Surrogate-model predictions

* monoclinic ZrO2, La_Zr-Li_i pair: estimated HSE06 (remark: shallow levels aren't counted) thermodynamic charge transition level (0/-1) from the valence band 5.19 eV
* polar orthorhombic HfO2, nearest-neighbor pair of a cobalt atom at an interstitial site and a missing hafnium atom: ML-estimated HSE06 (remark: shallow levels aren't counted) location of ε(-4/-5) above the valence band edge 5.81 eV
* Al2O3, diffusing F interstitials with charge +1, θ-phase: estimated r2SCAN diffusion barrier 1.36 eV
* anatase TiO2 (space group I41/amd), Ag_Ti substitutional defect immediately neighbouring an interstitial Ti atom: ML-predicted HSE06 (remark: shallow levels aren't counted) 0/-1 ionization level above the VBM 3.62 eV
* 4H-SiC, nearest-neighbor pair of Mg replacing a Si atom and Au on the C site: estimated HSE06 binding energy (positive if they attract) (Au_C(0) + Mg_Si(-2) → Au_C–Mg_Si(-2)) 1.23 eV
* bixbyite In2O3 (space group Ia-3), In_O-S_O pair: ML-estimated HSE06 binding energy of the pair in charge state +3 0.86 eV
* rhombohedral LaAlO3, interstitially diffusing Co in charge state 0: ML-predicted r2SCAN migration barrier 1.39 eV
* LiTaO3 (space group R3c), interstitial Pt diffusion, rhombohedral, charge +4: ML-estimated r2SCAN energy barrier for diffusion (excluding formation) 3.25 eV
* α-quartz SiO2, Br on the O sublattice and a vacancy on the Si sublattice side by side: estimated HSE06 binding energy for Br_O(+1) + v_Si(0) → Br_O–v_Si(+1) 4.84 eV
* C (space group Fd-3m), nearest-neighbour configuration of one Zn atom in place of a host C atom and Mg at a site normally held by C: surrogate HSE06 (remark: shallow levels aren't counted) location of ε(+1/0) above the valence band edge 0.87 eV
* zinc-blende BAs, Sn on B's site next to Y on B's site: ML-HSE06 binding energy, neutral complex from neutral partners -0.14 eV
* diamond cubic Si (space group Fd-3m), Ag_Si-Mn_i complex: ML-predicted HSE06 energy released by the reaction Ag_Si(0) + Mn_i(+1) → Ag_Si–Mn_i(+1) 1.4 eV